Estimates for ideal, clean interfaces

Formula & Functional & Work of separation (WoS) [J m⁻²] \\
\hline
P6422 TaSi2(0001) on Fm-3m CoSi2(111) & ML-estimated r2SCAN+rVV10 & 3.22 \\
cubic Li(110) on a W(110) (Im$\bar{3}$m) substrate & ML-estimated r2SCAN+rVV10 & 2.38 \\